Task: estimate the ML-r2SCAN+rVV10 result for non-crystalline ZnO-In2O3-SnO2 (23.5 mol% In2O3 and 8.6 mol% SnO2, balance ZnO) (remark: a learned potential made the glass).
Answer: density 6.28 g/cm³